# Predictions of a model fitted to DFT for possibly hypothetical materials

According to ML-r2SCAN, trigonal Mg2Fe4Ni2B [P-3m1] has a plasma energy ħω_p of 3.47 eV.
At the ML-r2SCAN level, monoclinic NiSnAs2 [P2/m] shows a plasma energy ħω_p of 4.89 eV.
According to ML-r2SCAN, orthorhombic LaNiAg8 [Pmmm] has a plasma energy ħω_p of 4.38 eV.
At the ML-r2SCAN level, tetragonal ScZn3 [I4/mmm] shows a plasma energy ħω_p of 5.37 eV.
At the ML-r2SCAN level, hexagonal Mg3RuPd2Al3 [P-62m] shows a plasma energy ħω_p of 4.44 eV.
According to ML-r2SCAN, Y6Cu2Al [Immm] has a plasma energy ħω_p of 1.54 eV.
At the ML-r2SCAN level, La8Y2Mg5Ru13 [P-6m2] shows a plasma energy ħω_p of 2.25 eV.
At the ML-r2SCAN level, tetragonal Hf2NbGa2 [P4/mbm] shows a plasma energy ħω_p of 3.29 eV.